Na₄CdZnSi₄O₁₂ [C2] by ML-HSE06 → predicted bandgap 5.31 eV
amorphous Ta₂₀.₆B₁₁.₁O₆₈.₃ by ML-r²SCAN with HSE06's shift (remark: a learned potential made the glass; this method failed a lab check) → predicted optical band gap (Tauc) 4.83 eV